These calculated values have been blurred a little, so none is exact

o-HfO2 in Pca21, Mg occupying one Hf site paired with a single Ta atom replacing Hf at nearest-neighbour distance
functional: approximate HSE06
remark: the host may rearrange around Mg_Hf–Ta_Hf(+1)
E(+1/-1) − E_VBM: 1.16 eV

α-quartz GeO2 in P3121, extra H atom between lattice sites paired with one H atom in an interstitial position at nearest-neighbour distance
functional: approximate HSE06
binding energy for all-neutral constituents: 2.51 eV

hafnon, HfSiO4, silicon replacing a hafnium atom paired with titanium in place of one hafnium atom
functional: approximate HSE06
remark: the host may rearrange around Si_Hf–Ti_Hf(+2)
position of the +2/+1 level above the VBM: 0.8 eV

hexagonal La2O3, Sr substituting for La paired with substitutional Zr on the La sublattice
functional: approximate HSE06
remark: a level of Zr_La(0) may be missing
binding energy for all-neutral constituents: 3.94 eV

wurtzite GaN in P63mc, Al at a Ga site paired with Mg in place of one Ga atom
functional: approximate HSE06
0/-1 thermodynamic level (from VBM): 0.03 eV

HfZrO4 in Pc, single Ta atom replacing Hf and substitutional Ga on the Hf site side by side, an ordered alloy
functional: approximate HSE06
energy gain upon Ga_Hf(-1) + Ta_Hf(0) → Ga_Hf–Ta_Hf(-1): -0.13 eV

wurtzite AlN, single Zn atom replacing Al paired with a single Ti atom replacing Al at nearest-neighbour distance
functional: approximate HSE06
binding energy (positive if they attract) (Fermi level at the valence band's top): 0.39 eV

bixbyite In2O3, N on O's site next to Zn on In's site
functional: approximate HSE06
+3/+2 ionization level above the VBM: 1.54 eV

bixbyite Sc2O3, B on interstitial sites, q = +3
functional: approximate r2SCAN
hopping barrier for long-range diffusion (in all three dimensions): 2.09 eV

alpha-Al2O3 in R-3c, Ca_Al substitutional defect immediately neighbouring substitutional La on the Al site
functional: approximate HSE06
E_B (neutral): 0.84 eV

BN in F-43m, complex of C at a site normally held by B and C on the B sublattice at nearest-neighbour separation
functional: approximate HSE06
binding energy (positive if they attract) (C_B(0) + C_B(+1) → C_B–C_B(+1)): 0.73 eV

SiO2 in P3221, F_i(-1), α-quartz
functional: approximate HSE06
migration energy (along [0 0 1]): 0.15 eV